Surrogate-model predictions

sinoite (disilicon dinitride oxide), Na–Cu complex (Na$_\text{i}$–Cu$_\text{i}$) by estimated HSE06 -> pair binding energy ((Cu$_\text{i}$–Na$_\text{i}$) (q = +2) from Cu$_\text{i}$ (q = +1) + Na$_\text{i}$ (q = +1), positive if bound) -0.55 eV
diamond-cubic Ge (space group Fd-3m), B on Ge's site next to O on Ge's site by ML-predicted HSE06 -> pair binding energy ((B$_\text{Ge}$–O$_\text{Ge}$) (q = +1) from B$_\text{Ge}$ (q = -1) + O$_\text{Ge}$ (q = +2), positive if bound) 0.59 eV
C-type scandium(III) oxide, Na–vacancy complex (Na$_\text{i}$–V$_\text{O}$) by estimated HSE06 (remark: shallow levels aren't counted) -> (+2/+1) thermodynamic transition level above the valence band edge 3.48 eV
zinc-blende SiGe (space group F-43m), Se on Si's site next to interstitial Ge, an ordered alloy by ML-estimated HSE06 -> pair binding energy ((Se$_\text{Si}$–Ge$_\text{i}$) (q = 0) from Se$_\text{Si}$ (q = 0) + Ge$_\text{i}$ (q = 0), positive if bound) 0.9 eV
monoclinic hafnium dioxide, Fe–F complex (Fe$_\text{i}$–F$_\text{O}$) by ML-predicted HSE06 -> pair binding energy ((F$_\text{O}$–Fe$_\text{i}$) (q = +1) from F$_\text{O}$ (q = +1) + Fe$_\text{i}$ (q = 0), positive if bound) 0.19 eV
zinc blende gallium(III) arsenide (space group F$\bar{4}$3m), Pd$_\text{i}$ diffusion, neutral charge state by ML-predicted r2SCAN -> migration barrier 0.3 eV
ceria (CeO2) (space group Fm-3m), B on Ce's site next to interstitial Li by estimated HSE06 -> pair binding energy ((B$_\text{Ce}$–Li$_\text{i}$) (q = +2) from B$_\text{Ce}$ (q = +1) + Li$_\text{i}$ (q = +1), positive if bound) 0.88 eV
monoclinic gallia, Be–P complex (Be$_\text{i}$–P$_\text{Ga}$) by surrogate HSE06 -> pair binding energy ((P$_\text{Ga}$–Be$_\text{i}$) (q = +2) from P$_\text{Ga}$ (q = 0) + Be$_\text{i}$ (q = +2), positive if bound) 0.93 eV
alpha-aluminium oxide, Si–Nb complex (SiAl–NbAl) by estimated HSE06 (remark: shallow levels aren't counted) -> (+2/+1) thermodynamic transition level above the valence band edge 4.59 eV
rhombohedral LaAlO3 (space group R-3c), F on O's site next to interstitial Fe by estimated HSE06 -> pair binding energy (neutral pair from neutral constituents, positive if bound) 0.24 eV
B4 zinc(II) oxide, Ti–Ca complex (TiZn–CaZn) by ML-HSE06 -> pair binding energy ((Ca$_\text{Zn}$–Ti$_\text{Zn}$) (q = +2) from Ca$_\text{Zn}$ (q = 0) + Ti$_\text{Zn}$ (q = +2), positive if bound) 0.16 eV
fcc platinum (space group Fm$\bar{3}$m), F$_\text{i}$ diffusion by surrogate r2SCAN -> migration barrier 1.16 eV